These calculated values have been blurred a little, so none is exact

approximate HSE06 gives the La-on-Al substitution with Si occupying one Al site as its nearest neighbour in alpha-Al2O3 in R-3c (remark: some electrons of La_Al–Si_Al(-3) may be the host's own) a thermodynamic charge transition level (-1/-3) from the valence band of 7.4 eV.

approximate HSE06 gives the V_Si-V_Si complex in 4H-SiC (remark: v_Si–v_Si(0) can rearrange into a lower defect; v_Si–v_Si(-1) can rearrange into a lower defect; the host may rearrange around v_Si–v_Si(-1)) a 0/-1 level, VBM-referenced of 1.75 eV.

approximate HSE06 predicts that the first-neighbour pair formed by the P_Si substitutional defect and one H atom in an interstitial position in hafnon, HfSiO4 (remark: some electrons of P_Si–H_i(-4) may be the host's own; the host may rearrange around P_Si–H_i(-6); some electrons of P_Si–H_i(-6) may be the host's own; P_Si–H_i(-6) may not be converged) has a E(-4/-6) − E_VBM of 6.41 eV.

approximate HSE06 gives interstitial hydrogen in zinc-blende BAs an energy of the +1/0 transition above the valence band top of 0.75 eV.

approximate HSE06 gives N on O's site next to a vacancy of Sc in C-type Sc2O3 a +1/0 level, VBM-referenced of 2.45 eV.

approximate HSE06 predicts that the nearest-neighbour configuration of Cl on the O sublattice and substitutional Mg on the Cu site in cuprite Cu2O (remark: Cl_O–Mg_Cu(0) can rearrange into a lower defect; Cl_O–Mg_Cu can rearrange into a lower defect) has a transition level above valence band (0/-1) of 1.73 eV.

approximate HSE06 gives a single In atom replacing Hf paired with the F interstitial at nearest-neighbour distance in monoclinic HfO2 (remark: In_Hf–F_i(0) can rearrange into a lower defect; the host may rearrange around In_Hf–F_i(0); In_Hf–F_i can rearrange into a lower defect) a 0/-2 ionization level above the VBM of 2.05 eV.

approximate HSE06 predicts that La on the Zr sublattice as a nearest neighbour of an interstitial H atom in monoclinic ZrO2 (remark: the host may rearrange around La_Zr–H_i(+2)) has a +2/+1 level relative to the VBM of -0.01 eV.

approximate HSE06 predicts that the 1NN complex of a single P vacancy with Zn occupying one In site in zinc-blende InP has a position of the +2/0 level above the VBM of 0.31 eV.

approximate HSE06 predicts that the O_N-O_N complex in Si2N2O in Cmc21 (remark: the host may rearrange around O_N–O_N(0)) has a position of the +2/0 level above the VBM of 2.77 eV.

approximate HSE06 gives the Y-on-Al substitution paired with Be at a site normally held by Al at nearest-neighbour distance in wurtzite AlN a 0/-1 level relative to the VBM of 1.25 eV.

approximate HSE06 gives a C atom occupying an O site paired with N in place of one O atom in cubic In2O3 (remark: C_O–N_O(+5) may not be converged) a +5/+3 level relative to the VBM of 1.31 eV.

approximate HSE06 predicts that a hydrogen atom at an interstitial site beside a vacant arsenic site in zinc-blende GaAs in F-43m (remark: v_As–H_i(-2) can rearrange into a lower defect; v_As–H_i can rearrange into a lower defect) has a transition level above valence band (0/-2) of 1.34 eV.

approximate HSE06 gives a P_Si substitution next to Zr in place of one Si atom in α-quartz SiO2 (remark: the host may rearrange around P_Si–Zr_Si(-1)) a +1/-1 charge-state transition energy above the VBM of 5.34 eV.

approximate HSE06 gives a nearest-neighbor pair of a V_Si vacancy and a vacancy on the Si site in SiGe, ordered as zinc blende (the real alloy is random) (remark: v_Si–v_Si(0) can rearrange into a lower defect; v_Si–v_Si(-2) can rearrange into a lower defect; v_Si–v_Si can rearrange into a lower defect) a thermodynamic charge transition level (0/-2) from the valence band of 1.2 eV.

approximate HSE06 gives the first-neighbour pair formed by one W atom in place of a host Hf atom and one La atom in place of a host Hf atom in HfZrO4 in Pc (an ordered alloy) (remark: some electrons of La_Hf–W_Hf(-4) may be the host's own; some electrons of La_Hf–W_Hf(-5) may be the host's own; La_Hf–W_Hf(-5) may not be converged) a ε(-4/-5) referenced to the valence band edge of 5.12 eV.

approximate HSE06 gives an extra, interstitial nickel atom in silicon (remark: at or just beyond a band edge in HSE06) a transition level above valence band (+1/0) of 0.15 eV.

approximate HSE06 predicts that the B_Mg substitutional defect with one H atom in an interstitial position as its nearest neighbour in rock-salt MgO has a +2/0 level, VBM-referenced of 3.23 eV.